Estimated by a model fitted to DFT

rutile TiO2, Ga_Ti-Cu_i pair
functional: ML-DFT-HSE06
remark: shallow levels aren't counted
transition level above valence band (+3/+2): 0.16 eV